## Ac2Tl2TeSeS2 (#2)
ML-vdW-DF-cx results
ΔHf: -1.40 eV/atom

## 1L PbI2 contacted by ZrC (100)
ML-r²SCAN+rVV10 with HSE06 band edges results
remark: this method failed a lab check
barrier height ΦBn: -0.33 eV

## Ir4Ga2Yb15 (#15)
ML-r2SCAN results
Drude plasma energy ħΩ_p: 1.20 eV

## Ga2CaSb6 (#123)
ML-r2SCAN results
predicted band-gap energy: 0.00 eV